Estimated by a model fitted to DFT

quartz (silicon dioxide) (P3221, trigonal), Re substituting for Si neighboring F in an interstitial position by ML-estimated DFT-HSE06 (remark: shallow levels aren't counted) -> (0/-1) thermodynamic transition level above the valence band edge 5.53 eV
wurtzite aluminum nitride (P63mc, hexagonal), N self-interstitial neighboring Na in an interstitial position by estimated DFT-HSE06 (remark: shallow levels aren't counted) -> (0/-2) thermodynamic transition level above the valence band edge 4.42 eV
HZO (HfZrO4) (Pc, monoclinic), Ca substituting for Zr neighboring Y substituting for Hf, chemically ordered alloy by estimated DFT-HSE06 (remark: shallow levels aren't counted) -> (+1/0) thermodynamic transition level above the valence band edge 0.64 eV
β-silicon carbide, Ba substituting for C neighboring Mo substituting for C by ML-predicted DFT-HSE06 (remark: shallow levels aren't counted) -> (+2/+1) thermodynamic transition level above the valence band edge 0.98 eV
silicon-I, C in an interstitial position neighboring Fe in an interstitial position by ML-predicted DFT-HSE06 (remark: shallow levels aren't counted) -> (0/-1) thermodynamic transition level above the valence band edge 1.04 eV
hafnia (HfO2) (Pca21, orthorhombic), Zr substituting for Hf neighboring Co in an interstitial position by ML-predicted DFT-HSE06 (remark: shallow levels aren't counted) -> (+1/0) thermodynamic transition level above the valence band edge 4.34 eV
wurtzite gallium(III) nitride, Hf substituting for Ga neighboring Re substituting for Ga by surrogate DFT-HSE06 (remark: shallow levels aren't counted) -> (+1/0) thermodynamic transition level above the valence band edge 2.54 eV
monoclinic ZrO2 (P21/c), As on O's site next to interstitial O by estimated DFT-HSE06 (remark: shallow levels aren't counted) -> (+1/-1) thermodynamic transition level above the valence band edge 3.2 eV
α-aluminum oxide, C substituting for O neighboring Lu substituting for Al by estimated DFT-HSE06 (remark: shallow levels aren't counted) -> (+6/+4) thermodynamic transition level above the valence band edge 0.92 eV